Neural-network predictions

When a (0001)-oriented surface of trigonal Cd2Zr4N3 (#164) is calculated with ML-r2SCAN, the specific surface energy is 0.9 J m-2.
We ran ML-r2SCAN+rVV10 with HSE06 band edges on v_Sb in monoclinic Ga2InSb3 (#9) (in the growth that favours it most) (remark: further charges may be stable) and found that its defect formation energy E^f for a mid-gap Fermi level is 2.0 eV.
We ran ML-r2SCAN on hexagonal Sn5Cl3C (#193) (remark: without LO-TO splitting) and found that its top zone-centre optical mode is 720 1/cm.
When a-Zn0.62W0.24Ge0.09In0.05O1.595 is calculated with ML-r2SCAN with HSE06's shift (remark: a learned potential made the glass; this method failed a lab check), the estimated optical gap E_opt from Tauc extrapolation is 3.8 eV.
We ran ML-r2SCAN+D3 on a-Se78Si22 (remark: a learned potential made the glass) and found that its estimated band gap excluding tail states is 2.0 eV.
We ran ML-r2SCAN on a (110)-oriented surface of monoclinic ZrSi2O6 (#15) and found that its E_ads(H) from r2SCAN is 1.3 eV.
When monoclinic GaMnMg2LaP4 (#14) is calculated with ML-r2SCAN, the mh* is 1.2 m_e.
We ran ML-PBEsol+U on rhombohedral Nb3Ti3Fe2Ba7LiO24 (#160) and found that its static εr is 107.
We ran ML-r2SCAN on ScNiGa2 on SiGe(110) and found that its specific interfacial energy is 0.7 J m-2.
When P diffusion via vacancies in triclinic MnNa2P2O7 (#2) (ion charge: 2, path: the easiest) is calculated with ML-r2SCAN+U on a learned potential's paths, the Em is 1.8 eV.
We ran ML-r2SCAN on a (103)-oriented surface of tetragonal VMnN (#129) and found that its WF is 3.7 eV.
We ran ML-r2SCAN+rVV10 on monoclinic Sb2S5 (#9) and found that its estimated band-gap energy is 1.8 eV.
When amorphous Hf67Zr33 oxynitride with 21% N is calculated with ML-r2SCAN with HSE06's shift (remark: a learned potential made the glass; this method failed a lab check), the estimated optical gap E_opt from Tauc extrapolation is 3.7 eV.
We ran ML-r2SCAN+rVV10 on monolayer InSe on TiN(110) and found that its unrelaxed work of adhesion is 2.4 J m-2.
We ran ML-r2SCAN on tetragonal In2Pd6Sb (#123) and found that its ΔHf is -0.5 eV per atom.
We ran ML-r2SCAN on V8Cr3Si8Ru21 (Cmcm) and found that its incompressibility is 274 GPa.
When orthorhombic TaTiN3 (#63) is calculated with ML-r2SCAN (remark: without LO-TO splitting), the top zone-centre optical mode is 802 1/cm.
We ran ML-r2SCAN+rVV10 with HSE06 band edges on a Pt3Sn(111) coating on BaF2(111) (fluorite type) and found that its n-type barrier height is 4.0 eV.
When SrSbF7 (P-1) is calculated with ML-HSE06, the ion-clamped dielectric constant is 2.1.
We ran ML-r2SCAN on a (0001)-oriented surface of trigonal Ga6Ta10B (#162) and found that its WF is 3.8 eV.
We ran ML-r2SCAN with HSE06 band edges on Pd on Ge's site in Cd2SnGeP4 (I-4) (in the growth that favours it most) (remark: further charges may be stable) and found that its defect formation energy E^f for a mid-gap Fermi level is 2.2 eV.
We ran ML-r2SCAN with HSE06 band edges on Ca_Y in orthorhombic MoYB4 (#55) (in the growth that favours it most) (remark: further charges may be stable) and found that its defect formation energy E^f for a mid-gap Fermi level is 0.5 eV.
We ran ML-r2SCAN on a (101)-oriented surface of orthorhombic NiWSi (#62) and found that its specific surface energy is 2.5 J m-2.
We ran ML-r2SCAN on trigonal TaSe15Si24 (#156) and found that its ΔHf is -0.2 eV per atom.
We ran ML-r2SCAN on a (100)-oriented surface of monoclinic AlNiBa2N3 (#14) and found that its VBM depth below vacuum is 1.6 eV.
When Si in dilute solid solution in rhombohedral Ga (#166) is calculated with ML-r2SCAN+rVV10, the heat of solution with respect to the pure elemental solute is 0.7 eV.
We ran ML-r2SCAN+rVV10 on NaTlZrCl6 (P-31c) and found that its mh* is 0.9 m_e.
When the interface of K0.5Ag0.5NbO3 with La0.5Y0.5Ga0.25Sc0.75O3 on SrTiO3(001) is calculated with an ML model of a dielectric-dependent hybrid + spin-orbit coupling (remark: this method failed a lab check), the CBM of La0.5Y0.5Ga0.25Sc0.75O3 relative to K0.5Ag0.5NbO3 is 3.5 eV.
We ran ML-r2SCANh on tetragonal FeYCaO4 (#129) and found that its ΔHf is -2.9 eV per atom.
We ran ML-r2SCAN on trigonal Co7Y3SiGe (#163) and found that its ΔHf is -0.3 eV per atom.
We ran ML-r2SCAN on a (110)-oriented surface of orthorhombic Ru2MoTi3 (#65) and found that its specific surface energy is 2.9 J m-2.
When a scheelite-type CaWO4(001)/orthorhombic MoO3(100) stack is calculated with ML-r2SCAN+rVV10 with HSE06 band edges, the VBM of CaWO4 relative to MoO3 is 1.3 eV.